Machine-learning estimates, not calculations

2H-moly disulfide [P63/mmc], complex of fluorine at the sulfur position and hafnium at the molybdenum position
functional: ML-predicted HSE
binding energy E_b (energy cost of separating the pair) for E_F = E_v + E_g/2: 1.45 eV

monoclinic HfO2 [P21/c], Se on O's site next to Sn on Hf's site
functional: surrogate HSE
binding energy E_b (energy cost of separating the pair) for (Se_O–Sn_Hf)•••••••• formed from Se_O•••••••• + Sn_Hf×: -0.03 eV

diamond cubic Si [Fd-3m], Ca on Si's site next to interstitial Cu
functional: ML-HSE
binding energy E_b (energy cost of separating the pair) for (Ca_Si–Cu_i)× formed from Ca_Si′ + Cu_i•: 1.05 eV

α-aluminum(III) oxide [R-3c], complex of germanium at the aluminum position and lithium at the aluminum position
functional: ML-estimated HSE
binding energy E_b (energy cost of separating the pair) for (Ge_Al–Li_Al)′′′ formed from Ge_Al′ + Li_Al′′: -0.65 eV

alpha-gallium mononitride, complex of arsenic at the gallium position and iron at the gallium position
functional: ML-estimated HSE
binding energy E_b (energy cost of separating the pair) for (As_Ga–Fe_Ga)•• formed from As_Ga•• + Fe_Ga×: 0.05 eV

4H-carborundum, complex of hafnium at the carbon position and nitrogen at the carbon position
functional: ML-HSE
remark: shallow levels aren't counted
triple donor level (+3/+2) below E_c: 2.74 eV

monoclinic zirconium(IV) oxide [P21/c], diffusion of zirconium-site calcium via zirconium vacancies, q = -6
functional: estimated r²SCAN
migration barrier: 2.32 eV

LiTaO3 [R3c], Ni migration by the interstitial mechanism, rhombohedral, charge +3
functional: ML-predicted r²SCAN
migration barrier: 2.18 eV